crystal; functional; remark; electron barrier from the first layer into the second [eV]
junction between BaTiO3 and NaSbO3, (001) orientation, at the in-plane lattice constant of SrGeO3; an ML model of a dielectric-dependent hybrid + spin-orbit coupling; this method failed a lab check; -0.63
junction between BaGe0.5Sn0.5O3 and PbGe0.5Ti0.5O3, (001) orientation, at the in-plane lattice constant of SrTiO3; an ML model of a dielectric-dependent hybrid + spin-orbit coupling; this method failed a lab check; 2.29
junction between BaGe0.5Ti0.5O3 and LaSc0.5Al0.5O3, (001) orientation, at the in-plane lattice constant of Sr0.5Ca0.5Zr0.75Ti0.25O3; an ML model of a dielectric-dependent hybrid + spin-orbit coupling; this method failed a lab check; 2.02
junction between Na0.5K0.5TaO3 and NaTaO3, (001) orientation, at the in-plane lattice constant of KNbO3; an ML model of a dielectric-dependent hybrid + spin-orbit coupling; this method failed a lab check; 0.22
β-In0.25Ga1.75O3/β-AlGaO3 on β-AlGaO3(010); an ML model of a dielectric-dependent hybrid + spin-orbit coupling; this method failed a lab check; 1.46
junction between BaTi0.75Zr0.25O3 and KNbO3, (001) orientation, at the in-plane lattice constant of KTaO3; an ML model of a dielectric-dependent hybrid + spin-orbit coupling; this method failed a lab check; -0.47
junction between BaTi0.25Hf0.75O3 and Y0.5La0.5ScO3, (001) orientation, at the in-plane lattice constant of PbHf0.75Sn0.25O3; an ML model of a dielectric-dependent hybrid + spin-orbit coupling; this method failed a lab check; 1.74
junction between PbTiO3 and Sr0.5Ba0.5TiO3, (001) orientation, at the in-plane lattice constant of BaSnO3; an ML model of a dielectric-dependent hybrid + spin-orbit coupling; this method failed a lab check; 0.06
junction between SrHfO3 and Pb0.5Ba0.5SnO3, (001) orientation, at the in-plane lattice constant of KNbO3; an ML model of a dielectric-dependent hybrid + spin-orbit coupling; this method failed a lab check; -2.63
junction between β-Ga2O3 and β-In0.5Al1.5O3, (001) orientation, at the in-plane lattice constant of β-Al1.25In0.25Ga0.5O3; an ML model of a dielectric-dependent hybrid + spin-orbit coupling; this method failed a lab check; 0.78
junction between KSb0.25Nb0.75O3 and SrHf0.25Zr0.75O3, (001) orientation, at the in-plane lattice constant of Ca0.5Pb0.5Zr0.5Sn0.5O3; an ML model of a dielectric-dependent hybrid + spin-orbit coupling; this method failed a lab check; 2.60
junction between β-AlGa0.75In0.25O3 and β-Ga1.75In0.25O3, (010) orientation, at the in-plane lattice constant of β-Al0.75In0.25GaO3; an ML model of a dielectric-dependent hybrid + spin-orbit coupling; this method failed a lab check; -0.85
β-Al0.25Ga1.75O3/β-Al0.75In0.5Ga0.75O3 on β-AlGaO3(001); an ML model of a dielectric-dependent hybrid + spin-orbit coupling; this method failed a lab check; -0.26
junction between β-AlGa0.75In0.25O3 and β-AlGaO3, (−201) orientation, at the in-plane lattice constant of β-Al0.25In0.25Ga1.5O3; an ML model of a dielectric-dependent hybrid + spin-orbit coupling; this method failed a lab check; 0.15
junction between CaSnO3 and SrHfO3, (001) orientation, at the in-plane lattice constant of AgTaO3; an ML model of a dielectric-dependent hybrid + spin-orbit coupling; this method failed a lab check; 1.69
La0.5Bi0.5Sc0.5In0.5O3/CaZrO3 on NaNbO3(001); an ML model of a dielectric-dependent hybrid + spin-orbit coupling; this method failed a lab check; 1.04